README: all listed values are machine-learned estimates of what the stated method would give and should not be cited as calculations or measurements. Some random noise has been added.

Within the ML-estimated r2SCAN meta-GGA approximation, the relaxed work of separation for Fe(110)/NiGe(011) with Cl at a coverage of 0.42 ML between film and substrate (remark: not checked against measurements) takes the value about 0.0 J m⁻².
In the case of the nearest-neighbour pair of one O atom adsorbed on the sheet and As occupying one Mo site in 1L MoS2 (remark: all defects neutral), the defect-pair binding energy from ML-estimated HSE06 hybrid DFT is about 0.8 eV.
Using ML-estimated HSE06 hybrid DFT, we find that the Eb (isolated defects minus complex) for neutral defects for N on Si's site next to Zn on Si's site in diamond cubic Si (Fd-3m) is 2.43 eV.
We report the ML-estimated HSE06 hybrid DFT binding energy Eb for neutral pair from neutral constituents (isolated defects minus complex) for the Hf–Te complex (Hf_Ge–Te_Ge) in Ge as about 1.4 eV.
Within ML-estimated r2SCAN meta-GGA, the interface segregation energy (lowest-energy interface site minus semiconductor bulk site) for an interstitial vanadium atom in the interfacial region of PtPb4/Ge(111) (remark: an idealized interface) comes to about -1.70 eV.
Note that the ML-estimated HSE06 hybrid DFT binding energy for neutral pair from neutral constituents (positive means attraction) for F_N–Na_i in wurtzite GaN is 1.2 eV.
The impurity-modified work of separation for the In(101)/LiF(001) boundary decorated with Cl at 1/2 monolayer coverage (remark: not checked against measurements), according to ML-estimated r2SCAN meta-GGA, is 0.0 J m⁻².
Property: binding energy (positive if they attract) (between neutral defects); system: Pd on Ge's site next to interstitial Mo in diamond-cubic Ge (Fd-3m); ML-estimated HSE06 hybrid DFT value: about 1.7 eV.
System: the Cu(001)/MgF2(110) boundary decorated with Ti at a dose of 2.5e14 cm^-2 (remark: not checked against measurements); functional: ML-estimated r2SCAN meta-GGA; separation energy per unit area (after relaxation, impurity kept on the side that minimizes the energy): 0.69 J m⁻².
At the ML-estimated r²SCAN+rVV10 level, the film-substrate work of separation (including relaxation, with the impurity remaining on the surface where it is more stable) for the In(101)-on-ZnO(11-20) interface carrying 0.67 ML of S (remark: this method failed a lab check: a work of adhesion's change between two substrates) is 0.98 J m⁻².
For a defect pair in 1L MoSe2 with F at a site normally held by Se next to the V_Se defect, the neutral binding energy (referenced to the two isolated neutral defects, positive if pairing is favoured) at the ML-estimated HSE06 hybrid DFT level of theory is about 1.0 eV.
Modelling the complex formed by a Sc interstitial and a Li interstitial in zinc blende Si₀.₅Ge₀.₅ (F4̄3m, an ordered alloy) with ML-estimated HSE06 hybrid DFT, one finds that the pairing energy for neutral pair from neutral constituents (energy cost of separating the pair) is 0.9 eV.
Note on the Ti_i–Se_S center in 2H-MoS2 (#194): binding energy (positive if they attract) (between neutral defects) with ML-estimated HSE06 hybrid DFT is 0.5 eV.
ML-estimated HSE06 hybrid DFT puts the complex binding energy for neutral pair from neutral constituents (positive if bound) for the Sb_O-Br_O associate in rhombohedral perovskite lanthanum aluminate at about 3.2 eV.
The ML-estimated r2SCAN meta-GGA number for the interface segregation energy of Bi on the Si sublattice at the buried interface of Lu-covered Si(110) (remark: an idealized interface) is -1.8 eV.
ML-estimated r2SCAN meta-GGA interface segregation energy for interstitial Ru at the interface of Hf3Si2 on Si(111) (remark: an idealized interface): about -2.7 eV.
In ML-estimated HSE06 hybrid DFT, the binding energy of the complex (isolated defects minus complex) for neutral pair from neutral constituents associated with the palladium-hafnium pair (Pd_Cd–Hfᵢ) in CdTe is about 2.41 eV.
If ML-estimated HSE06 hybrid DFT is used for interstitial B next to interstitial Pt in 2H-WSe2 (P63/mmc), the resulting binding energy for neutral defects (energy cost of separating the pair) is 0.9 eV.
